Estimates for ideal, clean interfaces

cubic InP (100)/cubic Mg2Sn (111) by estimated r2SCAN+rVV10 => work of separation W_sep 1.4 J/m^2